# Surrogate-model predictions for real and hypothetical materials (not simulated directly)

Within ML-DFT (r2SCAN), amorphous Si62Ge38 oxide (remark: a learned potential made the glass) is found to have an ε_s of 4.38. Within ML-r2SCAN+rVV10, amorphous Sb53Te30Se17 (remark: a learned potential made the glass) is found to have a ΔE_f of 0.00 eV per atom.